Estimated by a model fitted to DFT

Task: estimate the surrogate r2SCAN+rVV10 result for the OsB2(110)–RuAl(110) interface (remark: this method has passed no lab check, and failed one on pairs that react).
Answer: W_sep 4.34 J m-2

Task: estimate the surrogate r2SCAN+rVV10 result for the Au(100) [Fm-3m]/La4Ti3O12(0001) [R-3] interface (remark: this method failed a lab check: work of separation).
Answer: W_sep 0.74 J m-2

Task: estimate the surrogate r2SCAN+rVV10 result for the IrAs3(100) [Im-3]/MgSe(100) [Fm-3m] interface.
Answer: W_sep 0.39 J m-2

Task: estimate the surrogate r2SCAN+rVV10 result for Bi(0001) on S-ended Ti2SC(0001) (211 MAX structure) (remark: this method has passed no lab check, and failed one on pairs that react).
Answer: W_sep 0.65 J m-2